Estimated by a model fitted to DFT

zinc-blende CdTe (F-43m), Ge on Cd's site next to I on Te's site | ML-estimated DFT-HSE06 (remark: shallow levels aren't counted) | E(3+/+) - E_VBM: 0.26 eV
AsGa, Si-on-Ga substitution neighboring a Se-on-As substitution (Si_{Ga}–Se_{As}) | ML-predicted DFT-HSE06 | E_bind for neutral defects (positive = bound): -0.1 eV